Formula	Space group	System	Method	Defect formation enthalpy ΔH_f [eV]
Zr2N2P	C2/c	neutral missing Zr atom, Zr-rich growth conditions	ML-r2SCAN meta-GGA	6.3
PdMo5C6	C2/m	neutral missing C atom, C-rich growth conditions	ML-r2SCAN meta-GGA	0.2
Cr3Ca3N5	P-1	neutral missing N atom, N-rich growth conditions	ML-GGA-PBEsol	2.3
CH5O3P	P2_1/c	neutral missing P atom, P-rich growth conditions	ML-r2SCAN meta-GGA	8.4
Ru4Tb3Si12	Cmce	neutral missing Tb atom, Tb-rich growth conditions	ML-r2SCAN meta-GGA	4.0
Ba3S2Ge2	Immm	neutral missing Ba atom, Ba-rich growth conditions	ML-r2SCAN meta-GGA	3.4
MnTiB	I4/mmm	neutral B vacancy, B-rich	ML-r2SCAN meta-GGA	2.4
K3SbS3	P2_13	neutral missing Sb atom, Sb-rich growth conditions	ML-r²SCAN+rVV10	2.7
PtSc3C4	Immm	neutral missing C atom, C-rich growth conditions	ML-r2SCAN meta-GGA	1.2
Zr3YSe4	R-3m	neutral missing Se atom, Se-rich growth conditions	ML-r2SCAN meta-GGA	3.6
Ag23GaBAs7S32	Cm	neutral S vacancy, S-rich	ML-r2SCAN meta-GGA	0.5
CaAc2Mg2O6	I4/mmm	neutral Ac vacancy, Ac-rich	ML-r2SCAN meta-GGA	11.4
Co4AgP5PbO18	P-1	neutral missing O atom, O-rich growth conditions	ML-r²SCAN+U	4.4
OsLaSr2O6	Fm-3m	neutral missing O atom, O-rich growth conditions	ML-r2SCAN meta-GGA	4.8
TaPd3	P-6m2	neutral Ta vacancy, Ta-rich	ML-r2SCAN meta-GGA	2.2
HgHf2N	P6_3/mmc	neutral missing N atom, N-rich growth conditions	ML-r2SCAN meta-GGA	4.6
Hf3AlO	Cmcm	neutral O vacancy, O-rich	ML-r2SCAN meta-GGA	6.0
La3Sn2Ag4As6	P31m	neutral La vacancy, La-rich	ML-r2SCAN meta-GGA	5.7
Ga2Ni3Se2	R-3m	neutral missing Se atom, Se-rich growth conditions	ML-r2SCAN meta-GGA	2.1
C24H22N4O8S2	P-1	neutral missing O atom, O-rich growth conditions	ML-r2SCAN meta-GGA	1.8
KSbP2S6	P21	neutral K vacancy, K-rich	ML-r2SCAN meta-GGA	4.4
Ni2GeAs	R-3m	neutral missing Ge atom, Ge-rich growth conditions	ML-r2SCAN meta-GGA	1.0
Tl2CuO3	Cmme	neutral O vacancy, O-rich	ML-r²SCAN+U	1.4
ThAg3	C2/m	neutral missing Ag atom, Ag-rich growth conditions	ML-r2SCAN meta-GGA	0.9